Formula & Space group & Case & Method & Remark & Valence band maximum below the vacuum level [eV] \\
\hline
Ge$_{3}$V$_{8}$SiTe$_{16}$(1 0 0) surface & P-1 & - & ML-r2SCAN+rVV10 & - & 4.76 \\
PtFeO$_{3}$(0001) surface & R-3 & - & ML-r2SCAN+U & - & 5.06 \\
silver metaantimonate(2 1 1) surface & F-43m & - & ML-r2SCAN+U+rVV10 & - & 6.11 \\
DyHCl2 & P63/mmc & (0001) surface & ML-r2SCAN+rVV10 & 4f levels left out & 7.58 \\
Na$_{8}$Ge$_{5}$O$_{14}$(10-14) surface & R-3c & - & ML-DFT-r2SCAN & - & 4.78 \\
InGaS$_{3}$(0 1 0) surface & Cm & - & ML-r2SCAN+rVV10 & - & 6.43 \\
Sr$_{3}$AgO$_{6}$(1 0 0) surface & P2$_{1}$/c & - & ML-r2SCAN+U & - & 4.67 \\
Mg$_{2}$(CH$_{2}$O$_{2}$N)(AlO$_{3}$) & Ama2 & (0 1 0) surface & ML-r2SCAN+rVV10 & - & 6.27 \\
monoclinic NdAs₂O₂N₃ & P2₁/c, No. 14 & (101) facet & ML-DFT-r2SCAN & 4f levels left out & 5.66 \\
Na3SbO4 & P42nm & (110) surface & ML-DFT-r2SCAN & - & 4.55 \\
AgCa$_{4}$O$_{5}$(2 0 -1) surface & C2/m & - & ML-r2SCAN+rVV10 & - & 4.02 \\
TlNi2GeO3(SbO4) & R-3 & (0001) surface & ML-r2SCAN+U & - & 5.78 \\
Ga$_{3}$InS$_{5}$(1 -1 0) surface & P1 & - & ML-DFT-r2SCAN & - & 5.90 \\
Ga2GeSe & I-42d & (110) surface & ML-r2SCAN+rVV10 & - & 5.07 \\
VThO$_{3}$N(0 1 0) surface & C2/m & - & ML-DFT-r2SCAN & - & 5.99 \\
UNaGeO$_{5}$(0 1 0) surface & P-1 & - & ML-r2SCAN+U & - & 4.92 \\
TiCu$_{2}$Cs$_{2}$Te$_{4}$(0 1 0) surface & C222 & - & ML-DFT-r2SCAN & - & 1.69 \\
ordered In$_{0.5}$Ga$_{0.5}$P(0 0 1) surface & P-4m2 & - & ML-DFT-r2SCAN & - & 5.23 \\
NaI$_{5}$(1 0 0) surface & Cmcm & - & ML-r2SCAN+rVV10 & - & 6.19 \\
cesium dititanate(0 0 1) surface & C2/m & - & ML-r2SCAN+rVV10 & - & 4.68 \\
titanium(IV) oxide(1 0 1) surface & I-42d & - & ML-DFT-r2SCAN & - & 7.79 \\
NaLiPbO3 & C2/m & (20-1) surface & ML-r2SCAN+U & - & 5.67 \\
trihafnium tetranitride(0001) surface & R-3m & - & ML-DFT-PBEsol & - & 6.00 \\
CaGa$_{2}$As$_{2}$I$_{2}$(1 1 2) surface & P-4m2 & - & ML-r2SCAN+rVV10 & - & 5.37 \\
VCrFe3P3O12 & P21 & (100) surface & ML-DFT-r2SCAN & - & 4.05 \\
Cd$_{4}$LiP$_{3}$(0 0 1) surface & I-4m2 & - & ML-DFT-r2SCAN & - & 4.18 \\
TaBiPdO6 & P2/c & (001) surface & ML-r2SCAN+rVV10 & - & 5.81 \\
HgAg$_{2}$GeS$_{4}$(0 1 0) surface & Pc & - & ML-r2SCAN+rVV10 & - & 5.95 \\
MgBaGeTe$_{4}$(1 0 0) surface & I-4 & - & ML-r2SCAN+rVV10 & - & 5.48 \\
Ag$_{2}$GeTe$_{2}$Se(1 0 -1) surface & C2 & - & ML-r2SCAN+rVV10 & - & 5.30 \\
AgPS$_{2}$(1 0 1) surface & C2/c & - & ML-DFT-r2SCAN & - & 5.59 \\
GaMg$_{2}$AsN$_{4}$(0 1 0) surface & Pmn2$_{1}$ & - & ML-DFT-r2SCAN & - & 4.64 \\